# Values estimated by a neural network for known or invented materials (not first-principles results)

a-ZrO₂ with a crystalline yttrium metal gate
functional: ML-DFT (r2SCAN)
remark: a learned potential made the glass; this method failed a lab check
metal gate effective work function: 3.51 eV

a-HfO₂ with a Re₃Ir metal gate
functional: ML-DFT (r2SCAN)
remark: a learned potential made the glass; this method failed a lab check
metal gate effective work function: 4.27 eV

a-Al₂O₃ with a crystalline Ni₃Ti metal gate
functional: ML-DFT (r2SCAN)
remark: a learned potential made the glass; this method failed a lab check
metal gate effective work function: 4.25 eV

a-Al₂O₃ with a largely disordered CaMg metal gate
functional: ML-DFT (r2SCAN)
remark: a learned potential made the glass; this method failed a lab check
metal gate effective work function: 3.17 eV

crystalline Pt3MoC4 on amorphous Al2O3
functional: ML-DFT (r2SCAN)
remark: a learned potential made the glass; this method failed a lab check
metal gate effective work function: 4.71 eV

a-HfO₂ with a MoLu metal gate
functional: ML-DFT (r2SCAN)
remark: a learned potential made the glass; this method failed a lab check
metal gate effective work function: 3.35 eV

a-HfSiO₄ with a Si₃Sr metal gate
functional: ML-DFT (r2SCAN)
remark: a learned potential made the glass; this method failed a lab check
metal gate effective work function: 3.66 eV

a-ZrO₂ with a Hf₃V metal gate
functional: ML-DFT (r2SCAN)
remark: a learned potential made the glass; this method failed a lab check
metal gate effective work function: 3.71 eV

a-Al₂O₃ with a Fe₃Zn metal gate, with 7 O/nm² at the interface
functional: ML-DFT (r2SCAN)
remark: a learned potential made the glass; this method failed a lab check
metal gate effective work function: 5.19 eV

a-ZrO₂ with a crystalline CuTa metal gate
functional: ML-DFT (r2SCAN)
remark: a learned potential made the glass; this method failed a lab check
metal gate effective work function: 3.76 eV

a-ZrO₂ with a CoRe metal gate
functional: ML-DFT (r2SCAN)
remark: a learned potential made the glass; this method failed a lab check
metal gate effective work function: 4.38 eV

a-ZrO₂ with a crystalline iridium monosilicide metal gate
functional: ML-DFT (r2SCAN)
remark: a learned potential made the glass; this method failed a lab check
metal gate effective work function: 4.17 eV

a-HfO₂ with an Ag₃Ru metal gate
functional: ML-DFT (r2SCAN)
remark: a learned potential made the glass; this method failed a lab check
metal gate effective work function: 4.12 eV

Al3Ir on amorphous HfSiO4 with 7 O/nm² between them
functional: ML-DFT (r2SCAN)
remark: a learned potential made the glass; this method failed a lab check
metal gate effective work function: 3.87 eV

a-ZrO₂ with a PbPt metal gate
functional: ML-DFT (r2SCAN)
remark: a learned potential made the glass; this method failed a lab check
metal gate effective work function: 4.25 eV

Mg3Ge on amorphous HfSiO4 with 7 O/nm² between them
functional: ML-DFT (r2SCAN)
remark: a learned potential made the glass; this method failed a lab check
metal gate effective work function: 3.73 eV

a-Al₂O₃ with a FeIr metal gate, with 4.5 O/nm² at the interface
functional: ML-DFT (r2SCAN)
remark: a learned potential made the glass; this method failed a lab check
metal gate effective work function: 5.45 eV

a-ZrO₂ with a crystalline Zr₃NiN₄ metal gate
functional: ML-DFT (r2SCAN)
remark: a learned potential made the glass; this method failed a lab check
metal gate effective work function: 3.67 eV

a-HfSiO₄ with a largely disordered Ni₃Sr metal gate, with 7 O/nm² at the interface
functional: ML-DFT (r2SCAN)
remark: a learned potential made the glass; this method failed a lab check
metal gate effective work function: 4.02 eV

a-ZrO₂ with a largely disordered aluminum metal gate
functional: ML-DFT (r2SCAN)
remark: a learned potential made the glass; this method failed a lab check
metal gate effective work function: 3.63 eV

a-SiO₂ with a La₃Ir metal gate
functional: ML-DFT (r2SCAN)
remark: a learned potential made the glass; this method failed a lab check
metal gate effective work function: 3.02 eV

a-ZrO₂ with a SrZr metal gate, with 4.5 O/nm² at the interface
functional: ML-DFT (r2SCAN)
remark: a learned potential made the glass; this method failed a lab check
metal gate effective work function: 3.50 eV

a-HfO₂ with a PdW metal gate
functional: ML-DFT (r2SCAN)
remark: a learned potential made the glass; this method failed a lab check
metal gate effective work function: 4.29 eV

a-HfO₂ with a Zr₃Sc metal gate
functional: ML-DFT (r2SCAN)
remark: a learned potential made the glass; this method failed a lab check
metal gate effective work function: 3.44 eV